Surrogate-model predictions

Crystal, Symmetry, System, Method, Remark, Result
wurtzite gallium nitride, "P6₃mc, hexagonal", Sb_Ga-Nb_Ga associate, surrogate HSE06, -, "pairing energy (Fermi energy at the valence band edge, energy cost of separating the pair) -1.65 eV"
diamond cubic silicon, "Fd3̄m, cubic", Crᵢ-Clᵢ associate, estimated HSE06, shallow levels aren't counted, (+/0) donor level above the valence band 0.99 eV
polar orthorhombic hafnium oxide, "Pca2₁, orthorhombic", Feᵢ-C_O associate, ML-HSE06, shallow levels aren't counted, (8+/6+) transition level below the conduction band 4.29 eV
HfZrO₄ (HZO), "Pc, monoclinic", "In_Hf-B_Zr associate, chemically ordered alloy", ML-HSE06, -, "pairing energy (B_Zr[+] + In_Hf[-] → (B_Zr-In_Hf)[0], energy cost of separating the pair) 1.08 eV"
4H-SiC, P63mc, B on C's site next to O on Si's site, surrogate HSE06, -, "pairing energy (neutral pair from neutral constituents, energy cost of separating the pair) 2.89 eV"
ZrO2, P42/nmc, "Hf migration by the interstitial mechanism, tetragonal, charge +2", ML-r2SCAN, -, migration barrier 2.12 eV
rhombohedral lanthanum aluminate, "R3̄c, rhombohedral", Zn_La-Mn_Al associate, ML-predicted HSE06, shallow levels aren't counted, (3+/2+) triple donor level above the valence band 0.18 eV
rock-salt magnesium oxide, -, Vac_O-La_Mg associate, estimated HSE06, -, "pairing energy (La_Mg[+] + Vac_O[0] → (La_Mg-Vac_O)[+], energy cost of separating the pair) 0.45 eV"